# Approximate values from a learned model (not calculations)

Q: What does ML-r2SCAN+rVV10 give for (La2O3)0.4(Nb2O5)0.35(Bi2O3)0.25 glass (remark: a learned potential made the glass)?
A: The modulus of elasticity is 67 GPa.

Q: What does ML-r2SCAN+rVV10 give for ZnO–ZrO2 glass (82 mol% ZnO, 18 mol% ZrO2) (remark: a learned potential made the glass)?
A: The modulus of elasticity is 97 GPa.

Task: estimate the ML-r2SCAN result for Fe45W7B48 glass (at.%) (remark: a learned potential made the glass; the modulus is about 15% above a fully relaxed glass's).
Answer: modulus of elasticity 240 GPa

Q: What does ML-r2SCAN+rVV10 give for amorphous Cu89Ca11 oxide (remark: a learned potential made the glass)?
A: The modulus of elasticity is 72 GPa.

Task: estimate the ML-r2SCAN+rVV10 result for HfO2–SiO2–TiO2 glass (73 mol% HfO2, 23 mol% SiO2, 4 mol% TiO2) (remark: a learned potential made the glass).
Answer: modulus of elasticity 123 GPa

Q: What does ML-r2SCAN+rVV10 give for GeO2–SiO2–TiO2 glass (49 mol% GeO2, 27 mol% SiO2, 24 mol% TiO2) (remark: a learned potential made the glass)?
A: The modulus of elasticity is 54 GPa.

Task: estimate the ML-r2SCAN+rVV10 result for C43H35Si22 glass (2.246 g/cc) (remark: a learned potential made the glass).
Answer: modulus of elasticity 168 GPa

Task: estimate the ML-r2SCAN+rVV10 result for Sn4As25Te41Se30 glass (at.%) (remark: a learned potential made the glass).
Answer: modulus of elasticity 18 GPa

Q: What does ML-r2SCAN give for non-crystalline Co85Zr6Y5B4 (at.%) (remark: a learned potential made the glass; the modulus is about 15% above a fully relaxed glass's)?
A: The modulus of elasticity is 134 GPa.

Task: estimate the ML-r2SCAN+rVV10 result for (SiO2)0.646(Ga2O3)0.22(ZnO)0.134 glass (remark: a learned potential made the glass).
Answer: modulus of elasticity 70 GPa

Q: What does ML-r2SCAN give for amorphous Fe64Co25Al11 (remark: a learned potential made the glass; the modulus is about 15% above a fully relaxed glass's)?
A: The modulus of elasticity is 152 GPa.

Q: What does ML-r2SCAN+rVV10 give for (HfO2)0.769(Al2O3)0.099(MgO)0.132 glass (remark: a learned potential made the glass)?
A: The modulus of elasticity is 151 GPa.

Task: estimate the ML-r2SCAN+rVV10 result for (Ga2O3)0.439(ZnO)0.561 glass (remark: a learned potential made the glass).
Answer: modulus of elasticity 100 GPa

Q: What does ML-r2SCAN+rVV10 give for amorphous Ge19Si35Te40Se6 (remark: a learned potential made the glass)?
A: The modulus of elasticity is 32 GPa.

Task: estimate the ML-r2SCAN+rVV10 result for (SiO2)0.718(Al2O3)0.237(B2O3)0.045 glass (remark: a learned potential made the glass).
Answer: modulus of elasticity 77 GPa

Q: What does ML-r2SCAN+rVV10 give for Hf0.43Sc0.33La0.24O1.08N0.42 glass (remark: a learned potential made the glass)?
A: The modulus of elasticity is 124 GPa.

Q: What does ML-r2SCAN+rVV10 give for (SiO2)0.4(SnO2)0.36(ZnO)0.24 glass (remark: a learned potential made the glass)?
A: The modulus of elasticity is 88 GPa.

Q: What does ML-r2SCAN give for non-crystalline Fe79Ta4P17 (at.%) (remark: a learned potential made the glass; the modulus is about 15% above a fully relaxed glass's)?
A: The modulus of elasticity is 149 GPa.

Q: What does ML-r2SCAN+rVV10 give for amorphous In28Hf17Se55 (remark: a learned potential made the glass)?
A: The modulus of elasticity is 38 GPa.

Q: What does ML-r2SCAN give for non-crystalline Fe86Ni9Si5 (at.%) (remark: a learned potential made the glass; the modulus is about 15% above a fully relaxed glass's)?
A: The modulus of elasticity is 148 GPa.

Task: estimate the ML-r2SCAN+rVV10 result for amorphous In66Ni24Sb10 oxide (remark: a learned potential made the glass).
Answer: modulus of elasticity 107 GPa

Q: What does ML-r2SCAN+rVV10 give for Al2O3–TeO2 glass (85.2 mol% Al2O3, 14.8 mol% TeO2) (remark: a learned potential made the glass)?
A: The modulus of elasticity is 151 GPa.

Q: What does ML-r2SCAN give for amorphous W61B20Si15Sc4 (remark: a learned potential made the glass; the modulus is about 15% above a fully relaxed glass's)?
A: The modulus of elasticity is 245 GPa.

Task: estimate the ML-r2SCAN+rVV10 result for Hf31O69 glass (at.%, 2.324 g/cc) (remark: a learned potential made the glass).
Answer: modulus of elasticity 165 GPa

Q: What does ML-r2SCAN+rVV10 give for C38H12N27Si23 glass (2.887 g/cc) (remark: a learned potential made the glass)?
A: The modulus of elasticity is 282 GPa.

Q: What does ML-r2SCAN+rVV10 give for amorphous Si74Sr18Ba8 oxynitride with 59% N (remark: a learned potential made the glass)?
A: The modulus of elasticity is 114 GPa.

Q: What does ML-r2SCAN give for non-crystalline W64Cu25Hf11 (at.%) (remark: a learned potential made the glass; the modulus is about 15% above a fully relaxed glass's)?
A: The modulus of elasticity is 169 GPa.

Task: estimate the ML-r2SCAN+rVV10 result for (GeO2)0.414(TiO2)0.402(Al2O3)0.183 glass (remark: a learned potential made the glass).
Answer: modulus of elasticity 98 GPa

Task: estimate the ML-r2SCAN+rVV10 result for amorphous Mg79P13Al8 oxide (remark: a learned potential made the glass).
Answer: modulus of elasticity 118 GPa

Task: estimate the ML-r2SCAN+rVV10 result for Ga19Te53S28 glass (at.%) (remark: a learned potential made the glass).
Answer: modulus of elasticity 24 GPa

Task: estimate the ML-r2SCAN result for amorphous P48Al52 (remark: a learned potential made the glass; the modulus is about 15% above a fully relaxed glass's).
Answer: modulus of elasticity 78 GPa

Task: estimate the ML-r2SCAN result for non-crystalline Ni50Ca23B27 (at.%) (remark: a learned potential made the glass; the modulus is about 15% above a fully relaxed glass's).
Answer: modulus of elasticity 79 GPa